Estimated by a model fitted to DFT

Compound & Method & Remark & Interfacial work of separation [J/m^2] \\
\hline
β-MoTe$_{2}$(001) deposited on monoclinic TaTe$_{2}$(20$\bar{1}$) & estimated r²SCAN+rVV10 & - & 0.36 \\
Mo(110) on C-ended Ti3AlC(001) (antiperovskite structure) & estimated r²SCAN+rVV10 & this method has passed no lab check, and failed one on pairs that react & 4.38 \\
rhombohedral PdCoO$_{2}$(01$\bar{1}$5) deposited on tetragonal FeNi(101) & estimated r²SCAN+rVV10 & - & 3.01 \\
bct In(001) deposited on cubic GaP(100) & estimated r²SCAN+rVV10 & this method failed a lab check: work of separation & 1.38 \\
hexagonal ZrB$_{2}$(0001) deposited on cubic ScAs(100) & estimated r²SCAN+rVV10 & - & 2.93 \\
Fm3̄m Tl₂PtCl₆(110) with a Fd3̄m YNi₂(110) overlayer & estimated r²SCAN+rVV10 & this method failed a lab check: work of separation & 2.3 \\
face-centered cubic Pb(100) deposited on tetragonal Ba$_{2}$ZrO$_{4}$(001) & estimated r²SCAN+rVV10 & this method failed a lab check: work of separation & 0.48 \\
cubic AlP(110) deposited on tetragonal CuGaSe$_{2}$(110) & estimated r²SCAN+rVV10 & - & 1.71 \\
hexagonal Hf$_{2}$S(0001) deposited on rhombohedral CuInO$_{2}$(01$\bar{1}$2) & estimated r²SCAN+rVV10 & this method failed a lab check: work of separation & 4.21 \\
body-centered cubic Na(100) deposited on cubic Laves phase MgCu$_{2}$(100) & estimated r²SCAN+rVV10 & - & 1.23 \\
Sb(0001) in contact with IrSi(011) & estimated r²SCAN+rVV10 & this method has passed no lab check, and failed one on pairs that react & 0.97 \\
rutile-type IrO$_{2}$(110) deposited on cubic SrTiO$_{3}$(110) & estimated r²SCAN+rVV10 & this method failed a lab check: work of separation & 1.36 \\
F-43m BeS(111)A on P63/mmc InGaO3(0001) & estimated r²SCAN+rVV10 & - & 2.38 \\
I4/mmm TiH2(101) on P63mc CdSe(10-10) & estimated r²SCAN+rVV10 & this method failed a lab check: work of separation & 0.79 \\
Fm-3m YSe(100) on P63/mmc Ti2AlN(0001) & estimated r²SCAN+rVV10 & - & 2.17 \\
L12 VRh$_{3}$(100) deposited on rhombohedral GeTe(11$\bar{2}$0) & estimated r²SCAN+rVV10 & this method failed a lab check: work of separation & 2.64 \\
MoSi2-type OsAl$_{2}$(101) deposited on β-ZrMo$_{2}$O$_{8}$(11$\bar{1}$) & estimated r²SCAN+rVV10 & - & 1.9 \\
Ni(001) in contact with YVO$_{4}$(100) & estimated r²SCAN+rVV10 & this method failed a lab check: a work of adhesion's change between two substrates & 1.21 \\
monoclinic CoGe(001) deposited on cubic SnF$_{3}$(110) & estimated r²SCAN+rVV10 & this method failed a lab check: work of separation & 1.27 \\
P21/m ZrTe3(001) on P4132 Ta3Al2C(110) & estimated r²SCAN+rVV10 & - & 1.66 \\
F-43m NiMnSb(110) on F-43m GaAs(110) & estimated r²SCAN+rVV10 & this method failed a lab check: work of separation & 1.86 \\
V(110) in contact with TaSi$_{2}$(10$\bar{1}$1) & estimated r²SCAN+rVV10 & this method has passed no lab check, and failed one on pairs that react & 4.4 \\
Cmcm CaAg(010) on P4132 Ta3Al2C(100) & estimated r²SCAN+rVV10 & - & 2.26 \\
P-43m Cu3TaSe4(110) on Pbca PdS2(001) & estimated r²SCAN+rVV10 & - & 0.45 \\
cubic HfC(100) deposited on B1 KI(100) & estimated r²SCAN+rVV10 & this method failed a lab check: work of separation & 0.32 \\
rhombohedral PdCoO$_{2}$(0001) deposited on tetragonal ZnSnAs$_{2}$(110) & estimated r²SCAN+rVV10 & this method failed a lab check: work of separation & 3.08 \\
cubic CdF$_{2}$(110) deposited on TiO$_{2}$(101) (I4$_{1}$/amd) & estimated r²SCAN+rVV10 & - & 1.3 \\
hexagonal Pm(0001) deposited on MAX-phase Zr$_{2}$InN(0001) & estimated r²SCAN+rVV10 & - & 2.72 \\
face-centered cubic Pt(110) deposited on monoclinic TiO(201) & estimated r²SCAN+rVV10 & - & 4.27 \\
cubic GaAs(110) deposited on cubic ScAuSn(110) & estimated r²SCAN+rVV10 & - & 1.39 \\
cubic Fe(111) deposited on tetragonal MnAl(001) & estimated r²SCAN+rVV10 & - & 4.53 \\
Cu(001) in contact with La$_{2}$SiO$_{5}$($\bar{1}$01) & estimated r²SCAN+rVV10 & this method failed a lab check: a work of adhesion's change between two substrates & 1.01 \\